Estimated by a model fitted to DFT

With surrogate hybrid DFT (HSE06), we obtain for the manganese interstitial adjacent to the chlorine interstitial in germanium-I a binding energy (positive if they attract) (Fermi level at mid-gap) of 0.62 eV. With ML-predicted hybrid DFT (HSE06), we obtain for a missing nitrogen atom adjacent to substitutional yttrium on the gallium site in wurtzite gallium nitride [No. 186] (remark: shallow levels aren't counted) a transition level below conduction band (0/-1) of 0.1 eV. Calculations on diffusion of interstitial vanadium in hexagonal aluminum nitride (AlN) [No. 186] (wurtzite, net charge 0) with ML-predicted hybrid DFT (HSE06) yield a migration barrier of 1.57 eV. With ML-hybrid DFT (HSE06), we obtain for a missing phosphorus atom adjacent to substitutional rhenium on the indium site in cubic indium phosphide [No. 216] (remark: shallow levels aren't counted) a transition level above valence band (0/-1) of 1.22 eV.